## Sr<sub>3</sub>GaRhO<sub>6</sub> in R-3c
ML-r²SCAN+U and HSE06 results
static relative permittivity: 13.0

## PrMg(110) on top of Ni<sub>3</sub>Se<sub>2</sub>(11-20)
ML-r²SCAN+rVV10 results
remark: this method failed a lab check
ideal work of separation: 2.78 J m-2

## CaAl<sub>31</sub>In<sub>32</sub>Bi<sub>9</sub>As<sub>3</sub> in Cmcm
ML-r²SCAN+rVV10 results
modulus of elasticity in shear: 21.3 GPa

## Mg<sub>2</sub>Ge in P4/nmm
ML-r²SCAN results
Drude plasma frequency: 3.56 eV